Approximate values from a learned model (not first-principles results):

With ML-DFT-r2SCAN, we obtain for TiSbOs2Pd3 in P4/mmm an interband ε2 (0.75 eV) of 42.2.

With ML-DFT-r2SCAN, we obtain for MnZn2NaS4 in No. 121 an interband ε2 (0.75 eV) of 6.5.

Calculations on Al3Ir2MgGe2 in No. 156 with ML-DFT-r2SCAN yield an interband ε2 (0.75 eV) of 16.1.

Calculations on Ni15Co3TaGe5 in No. 121 with ML-DFT-r2SCAN yield an interband ε2 (0.75 eV) of 61.

Calculations on La4Rh3Ge in Pmm2 with ML-DFT-r2SCAN yield an interband ε2 (0.75 eV) of 39.1.

Calculations on Ca4Sn2N in I4/mmm with ML-DFT-r2SCAN yield an interband ε2 (0.75 eV) of 10.7.

Calculations on Fe2CrMn2YC4 in No. 98 with ML-DFT-r2SCAN yield an interband ε2 (0.75 eV) of 37.4.

With ML-DFT-r2SCAN, we obtain for CeTi2YN4 in No. 10 an interband ε2 (0.75 eV) of 27.8.

Calculations on Cr2ZnTe4 in No. 227 with ML-r²SCAN+rVV10 yield an interband ε2 (0.75 eV) of 1.27.

Calculations on AlIn6Mg12 in No. 148 with ML-DFT-r2SCAN yield an interband ε2 (0.75 eV) of 127.

Calculations on PdAu2Ga3 in Pmc21 with ML-DFT-r2SCAN yield an interband ε2 (0.75 eV) of 59.

Calculations on InCo3Sb in No. 187 with ML-DFT-r2SCAN yield an interband ε2 (0.75 eV) of 37.5.